Output of a DFT surrogate for known or invented materials:

## Ag4CdSi2S7 (Cc), at 300 K
ML-r²SCAN+rVV10 results
monoisotopic lattice thermal conductivity: 0.37 W/m-K

## MgCdSO (P-1)
ML-r2SCAN meta-GGA results
isotopically pure average lattice thermal conductivity at 300 K (r2SCAN, BTE): 4.5 W/m-K